Rough figures, taken from calculations and perturbed at random

approximate HSE06 predicts that a single Al atom replacing Hf next to the Mg-on-Hf substitution in HfO2 (Pca21) (remark: the host may rearrange around Al_Hf–Mg_Hf(0); the host may rearrange around Al_Hf–Mg_Hf(-1)) has an energy of the 0/-1 transition above the valence band top of 1.76 eV.